Machine-learning estimates, not calculations

Within ML-predicted r2SCAN+rVV10, Rh(111) (Fm-3m) on NbPd3(112) (I4/mmm) is found to have a work of separation of 5 J m⁻².

Within ML-predicted r2SCAN+rVV10, LaZn5(0001) (P6/mmm) on CdTe(111)A (F-43m) (remark: this method failed a lab check: work of separation) is found to have a work of separation of 1.2 J m⁻².

Within ML-predicted r2SCAN+rVV10, PtSb(10-10) (P6_3/mmc) on Ti5Si4(001) (P4_12_12) is found to have a work of separation of 2.7 J m⁻².

Within ML-predicted r2SCAN+rVV10, Fm-3m Cu(100) on I-42d AgGaS2(103) (remark: this method failed a lab check: work of separation) is found to have a work of separation of 1.7 J m⁻².

Within ML-predicted r2SCAN+rVV10, Mg(0001) in contact with C54-structured TiSi2(001) (remark: this method has passed no lab check, and failed one on pairs that react) is found to have a work of separation of 1.7 J m⁻².

Within ML-predicted r2SCAN+rVV10, Ta5B6(010) (Cmmm) on NiSi2(111) (Fm-3m) is found to have a work of separation of 3.3 J m⁻².

Nb5B6(010) (Cmmm) on TiRe(110) (Pm-3m) was studied in ML-predicted r2SCAN+rVV10, where its work of separation equals 4.9 J m⁻².

Rb2PtC2(10-10) (P-3m1) on AlN(11-20) (P6_3mc) was studied in ML-predicted r2SCAN+rVV10, where its work of separation equals 0.4 J m⁻².